Output of a DFT surrogate

With ML-HSE06, we obtain for a neutral O vacancy in CsTe2O6 (R-3m) (O-rich) a ΔE_f of 1.49 eV. With ML-r2SCAN+rVV10, we obtain for a neutral Ni vacancy in NiAgSbS₃ (P2₁2₁2₁, No. 19) (Ni-rich growth conditions) a ΔE_f of 1.50 eV. Calculations on a neutral Ge vacancy in Tb3Au8Ge3 (Pnnm) (Ge-rich) with ML-r²SCAN yield a ΔE_f of 0.93 eV. Calculations on a neutral Bi vacancy in SrMgBi2 (I4/mmm) (Bi-rich) with ML-r2SCAN+rVV10 yield a ΔE_f of 1.28 eV. Calculations on a neutral S vacancy in Y₂GeS (I4₁/amd, No. 141) (S-rich growth conditions) with ML-r²SCAN yield a ΔE_f of 5.12 eV. Calculations on a neutral Rh vacancy in rhodium antimonide Rh₂Sb (Fm3̄m, No. 225) (Rh-rich growth conditions) with ML-r²SCAN yield a ΔE_f of 0.74 eV. With ML-r²SCAN, we obtain for a neutral Ti vacancy in ordered Hf₀.₁₂₅Ti₀.₈₇₅N (Fm3̄m, No. 225) (Ti-rich growth conditions) a ΔE_f of 2.63 eV. Calculations on a neutral O vacancy in gadolinium copper oxide Gd₃CuO₆ (P1̄, No. 2) (O-rich growth conditions) with ML-r²SCAN yield a ΔE_f of 2.02 eV. Calculations on a neutral Al vacancy in Ca-Ag-Al compound Ca₂Ag₆Al₃ (R3̄c, No. 167) (Al-rich growth conditions) with ML-r²SCAN yield a ΔE_f of 1.46 eV. Calculations on a neutral N vacancy in Al₂MgGeN₄ (Pc, No. 7) (N-rich growth conditions) with ML-r²SCAN yield a ΔE_f of 4.59 eV. With ML-r²SCAN, we obtain for a neutral O vacancy in lanthanum niobium oxide LaNb₇O₁₂ (P2₁/c, No. 14) (O-rich growth conditions) a ΔE_f of 5.37 eV. Calculations on a neutral Pt vacancy in Th-Ir-Pt compound Th₂IrPt₃ (Pmm2, No. 25) (Pt-rich growth conditions) with ML-r2SCAN+rVV10 yield a ΔE_f of 1.80 eV.